# Predictions of a model fitted to DFT for materials that may not exist

LaSn₂O₄ (space group Pbcm); ML-r2SCAN; bulk modulus: 55 GPa